Predictions of a model fitted to DFT for real and hypothetical materials (not simulated directly)

compound, space group, system, theory, valence band maximum below the vacuum level [eV]
LiNbN2, I-42d, "(110) surface, from the bulk band edges", ML-HSE06 hybrid DFT, 5.4
K3In9Ge2O24, P-3, "(10-11) surface, from the bulk band edges", ML-r2SCAN meta-GGA, 5.7
ZnGa2S4, I-42m, "(001) surface, from the bulk band edges", ML-r2SCAN meta-GGA, 6.1
Hf2O(TaO4)2, C2/m, "(10-1) surface, from the bulk band edges", ML-HSE06 hybrid DFT, 7.6
(112)-oriented tetragonal AgYCu₂H₈ surface, I422, from the bulk band edges, ML-HSE06 hybrid DFT, 5.6
Ge2WO6, P-31m, "(11-20) surface, from the bulk band edges", ML-r2SCAN meta-GGA, 6.2
Bi2SeTe2, R-3m, "(0001) surface, from the bulk band edges", ML-r²SCAN+rVV10, 5.3
(010)-oriented monoclinic MnSnO₄ surface, P2/c, from the bulk band edges, ML-r²SCAN+U, 7.6
Li2BeZnAs2, I-42d, "(101) surface, from the bulk band edges", ML-HSE06 hybrid DFT, 3.9
(011̄1)-oriented trigonal CsKTeO₃ surface, P3̄m1, from the bulk band edges, ML-HSE06 hybrid DFT, 5.4
(100)-oriented orthorhombic (NH₄)₂VOF₄ surface, Pna2₁, from the bulk band edges, ML-r²SCAN+U+rVV10, 5.5
(21̄1)-oriented triclinic C₇H₇BrN₂O surface, P1̄, from the bulk band edges, ML-HSE06 hybrid DFT, 6.1